- F6 Ge1 Sr1 [R3̄m, no. 166], F self-interstitial, in the growth that favours it most: ML-r²SCAN with HSE06 band edges (remark: further charges may be stable) defect formation energy ΔHD,q (q = 0, EF = EV) 2.5 eV
- topaz-type Al₂GeO₄F₂, interstitial H, in the growth that favours it most: ML-r²SCAN with HSE06 band edges (remark: further charges may be stable) defect formation energy ΔHD,q (q = 0, EF = EV) 3.2 eV
- Al1 Sb1, Sb-site N, in the growth that favours it most: ML-r²SCAN+rVV10 with HSE06 band edges (remark: further charges may be stable) defect formation energy ΔHD,q (q = 0, EF = EV) 2.9 eV
- Cu2InAlS4 [I-4], Cu on In's site, in the growth that favours it most: ML-r²SCAN+rVV10 with HSE06 band edges (remark: further charges may be stable) defect formation energy ΔHD,q (q = 0, EF = EV) 0.5 eV
- Ca1 S7 Sc4 [Pmn2₁, no. 31], Sc vacancy, in the growth that favours it most: ML-r²SCAN with HSE06 band edges (remark: further charges may be stable) defect formation energy ΔHD,q (q = 0, EF = EV) 2.3 eV
- SrH2 [Pnma], Ni on Sr's site, in the growth that favours it most: ML-r²SCAN with HSE06 band edges (remark: further charges may be stable) defect formation energy ΔHD,q (q = 0, EF = EV) 3.1 eV
- As1 Li1 Sr1 [P6̄m2, no. 187], As-site B, in the growth that favours it most: ML-r²SCAN+rVV10 with HSE06 band edges (remark: further charges may be stable) defect formation energy ΔHD,q (q = 0, EF = EV) 2.8 eV
- Cd1 In1 Sb1 Te1 [R3m, no. 160], Cd-site Y, in the growth that favours it most: ML-r²SCAN+rVV10 with HSE06 band edges (remark: further charges may be stable) defect formation energy ΔHD,q (q = 0, EF = EV) 1.6 eV
- cubic antiperovskite K₃OI, O-site H, in the growth that favours it most: ML-r²SCAN+rVV10 with HSE06 band edges (remark: further charges may be stable) defect formation energy ΔHD,q (q = 0, EF = EV) 1.6 eV
- Ac1 K1 Se1 Te1 [R3m, no. 160], K-site F, in the growth that favours it most: ML-r²SCAN+rVV10 with HSE06 band edges (remark: further charges may be stable) defect formation energy ΔHD,q (q = 0, EF = EV) 1.8 eV
- BaSr3CrAg4As3Se12 [P21/m], N on Se's site, in the growth that favours it most: ML-r²SCAN+rVV10 with HSE06 band edges (remark: further charges may be stable) defect formation energy ΔHD,q (q = 0, EF = EV) 3.5 eV
- Zn4(P2S6)3 [C2/m], N on S's site, in the growth that favours it most: ML-r²SCAN+rVV10 with HSE06 band edges (remark: further charges may be stable) defect formation energy ΔHD,q (q = 0, EF = EV) 1.9 eV
- Al1 In1 Li2 Te4 [I4̄, no. 82], Al-on-In antisite, in the growth that favours it most: ML-r²SCAN+rVV10 with HSE06 band edges (remark: further charges may be stable) defect formation energy ΔHD,q (q = 0, EF = EV) 0.0 eV
- Gd1 O4 Zr2 [Pbcm, no. 57], O vacancy, in the growth that favours it most: ML-r²SCAN with HSE06 band edges (remark: further charges may be stable) defect formation energy ΔHD,q (q = 0, EF = EV) 1.2 eV
- Al4 As4 Cd1 Se1 [R3m, no. 160], Se-site N, in the growth that favours it most: ML-r²SCAN with HSE06 band edges (remark: further charges may be stable) defect formation energy ΔHD,q (q = 0, EF = EV) 3.3 eV
- Ga2 Te3 [Cc, no. 9], Ga-site Zn, in the growth that favours it most: ML-r²SCAN+rVV10 with HSE06 band edges (remark: further charges may be stable) defect formation energy ΔHD,q (q = 0, EF = EV) 0.7 eV
- Hf1 Ni1 Sn1 [F4̄3m, no. 216], Sn-site Sb, in the growth that favours it most: ML-r²SCAN with HSE06 band edges (remark: further charges may be stable) defect formation energy ΔHD,q (q = 0, EF = EV) -0.1 eV
- Cd4Te3S [Pmn21], F on S's site, in the growth that favours it most: ML-r²SCAN+rVV10 with HSE06 band edges (remark: further charges may be stable) defect formation energy ΔHD,q (q = 0, EF = EV) 1.6 eV
- Au3 Bi4 Sm3 [I4̄3d, no. 220], Sm-site Zr, in the growth that favours it most: ML-r²SCAN+rVV10 with HSE06 band edges (remark: further charges may be stable) defect formation energy ΔHD,q (q = 0, EF = EV) 1.0 eV
- Ba1 Te1 [Fm3̄m, no. 225], Te-site Sb, in the growth that favours it most: ML-r²SCAN+rVV10 with HSE06 band edges (remark: further charges may be stable) defect formation energy ΔHD,q (q = 0, EF = EV) 0.9 eV
- Na2 Se1 [Fm3̄m, no. 225], Na-site Nb, in the growth that favours it most: ML-r²SCAN with HSE06 band edges (remark: further charges may be stable) defect formation energy ΔHD,q (q = 0, EF = EV) 3.0 eV
- Ag2Ga2Te3Se [C2], Mg on Ga's site, in the growth that favours it most: ML-r²SCAN+rVV10 with HSE06 band edges (remark: further charges may be stable) defect formation energy ΔHD,q (q = 0, EF = EV) 1.2 eV
- Ca1 Cu1 P1 [P6₃/mmc, no. 194], interstitial H, in the growth that favours it most: ML-r²SCAN with HSE06 band edges (remark: further charges may be stable) defect formation energy ΔHD,q (q = 0, EF = EV) 0.8 eV
- Mg2 O3 Zn1 [Imm2, no. 44], Mg-on-Zn antisite, in the growth that favours it most: ML-r²SCAN with HSE06 band edges (remark: further charges may be stable) defect formation energy ΔHD,q (q = 0, EF = EV) 0.1 eV